Surrogate-model predictions

With ML-estimated HSE06, we obtain for the nearest-neighbour pair of an interstitial Co atom and the N_C substitutional defect in beta-SiC a binding energy (positive if they attract) (N_C(+1) + Co_i(+1) + e⁻ → N_C–Co_i(+1)) of -0.4 eV.
With ML-predicted HSE06, we obtain for Al replacing a Si atom paired with a Mn atom at an interstitial site in silicon a charge-conserving binding energy for Al_Si(-1) + Mn_i(+1) → Al_Si–Mn_i(0) of 0.73 eV.